- WSnHfO6 (space group P4_2nm): ML-r²SCAN predicted gap slope with log volume 3.78 eV